Surrogate-model predictions

Task: estimate the estimated HSE06 result for the N_O-Sc_Hf complex in baddeleyite-type HfO2.
Answer: binding energy (positive if they attract) (N_O(+2) + Sc_Hf(-1) → N_O–Sc_Hf(+1)) 0.81 eV

Q: What does ML-estimated HSE06 give for B occupying one Ga site with substitutional Re on the Ga site as its nearest neighbour in β-Ga2O3?
A: The binding energy (positive if they attract) (B_Ga(0) + Re_Ga(+3) → B_Ga–Re_Ga(+3)) is 0.36 eV.